# Predictions of a model fitted to DFT (not first-principles results)

Formula; Space group; Theory; Modulus of elasticity in tension [GPa]
HgNbBC; Cmcm; ML-r²SCAN; 156